compound, symmetry, case, method, result
Eu2Mg2Na2Sb3Te10, R-3m, -, ML-r²SCAN+rVV10, ΔE_f -0.9 eV per atom
CoCrNbNiO6, Pna2_1, T/K = 300, ML-r²SCAN+rVV10, isotopically pure κ_ph 7 W/m-K